# Approximate values from a learned model for known or invented materials

We ran ML-r²SCAN on monoclinic Ba₄LiHg₂Br₄O₇ (space group C2/c, no. 15) (at T = 300 K) and found that its percentage share of four-phonon interactions in the scattering of heat-conducting phonons is 13.4.